# A fitted model's guesses for real and hypothetical materials (not calculations)

## NaVB13 in Imm2
ML-DFT-r2SCAN results
bulk-to-shear modulus ratio: 1.18

## Y7Mg7ZnAg10Pd11 in P4mm
ML-DFT-r2SCAN results
bulk-to-shear modulus ratio: 3.2